Surrogate-model predictions

diamond cubic silicon, defect pair of the H interstitial and Se on a lattice site; ML-predicted HSE06; binding energy (positive if they attract) (Se_Si(0) + H_i(+1) → Se_Si–H_i(+1)) 1.77 eV
monoclinic zirconia, defect pair of Sr replacing Zr and P replacing Zr; ML-estimated HSE06; binding energy (positive if they attract) (P_Zr(+1) + Sr_Zr(0) → P_Zr–Sr_Zr(+1)) 1.35 eV
zinc-blende gallium arsenide, defect pair of Ti replacing Ga and Sn replacing Ga; estimated HSE06; binding energy (positive if they attract) (Sn_Ga(+1) + Ti_Ga(0) → Sn_Ga–Ti_Ga(+1)) 0.01 eV
tetragonal tin monoxide, defect pair of the H interstitial and the Cl interstitial; ML-estimated HSE06; binding energy (positive if they attract) (Cl_i(+1) + H_i(+1) → Cl_i–H_i(+2)) 0.17 eV